* ordered Hg<sub>0.5</sub>Cd<sub>0.5</sub>Te in R3m, V<sub>Te</sub> center: ML-r2SCAN+rVV10 with HSE06 band edges (remark: further charges may be stable) (0/-1) charge transition level above the VBM 0.59 eV
* niobium trisulfide in P-1, F<sub>S</sub> center: ML-DD-RSH-CAM (remark: further charges may be stable) (0/-1) charge transition level above the VBM 0.80 eV
* AgCrHfS<sub>4</sub> in P2/m, Cr<sub>Ag</sub> center: ML-r2SCAN with HSE06 band edges (remark: further charges may be stable) (0/-1) charge transition level above the VBM 1.49 eV
* BaO<sub>3</sub>Pb<sub>2</sub> in C2/c, Fe<sub>Pb</sub> center: ML-r2SCAN with HSE06 band edges (remark: further charges may be stable) (0/-1) charge transition level above the VBM 2.52 eV
* CuGaS2 in I-42d, S vacancy: ML-DD-RSH-CAM (remark: further charges may be stable) (0/-1) charge transition level above the VBM 2.30 eV
* BeZn2P2 in I41/amd, C on P's site: ML-hybrid DFT (HSE06) (remark: further charges may be stable) (0/-1) charge transition level above the VBM 0.00 eV
* ordered Al<sub>0.5</sub>Ga<sub>3.5</sub>CO<sub>4</sub> in Cmc2<sub>1</sub>, O<sub>C</sub> center: ML-DD-RSH-CAM (remark: further charges may be stable) (0/-1) charge transition level above the VBM 4.74 eV
* Ba<sub>2</sub>O<sub>3</sub>Sr in P-3m1, Zr<sub>Ba</sub> center: ML-r2SCAN with HSE06 band edges (remark: further charges may be stable) (0/-1) charge transition level above the VBM 4.01 eV
* WSe2 in P63/mmc, interstitial H: ML-r2SCAN+rVV10 with HSE06 band edges (remark: further charges may be stable) (0/-1) charge transition level above the VBM 1.41 eV
* ordered ZnTe<sub>0.5</sub>Se<sub>0.5</sub> in P3m1, Ag<sub>Zn</sub> center: ML-DD-RSH-CAM (remark: further charges may be stable) (0/-1) charge transition level above the VBM 0.20 eV
* C<sub>3</sub>H<sub>4</sub>BBr<sub>2</sub>Cl<sub>3</sub> in P-1, V<sub>H</sub> center: ML-DD-RSH-CAM (remark: further charges may be stable) (0/-1) charge transition level above the VBM 4.11 eV
* N<sub>2</sub>SiSr in P2<sub>1</sub>/c, Al<sub>Sr</sub> center: ML-hybrid DFT (HSE06) (remark: further charges may be stable) (0/-1) charge transition level above the VBM 2.98 eV